# Approximate values from a learned model for real and hypothetical materials (not simulated directly)

Formula, Method, Remark, Interfacial work of separation [J/m2]
Na(110) on LiNbO3(11−20) (lithium niobate structure), ML-r2SCAN+rVV10, this method failed a lab check, 0.82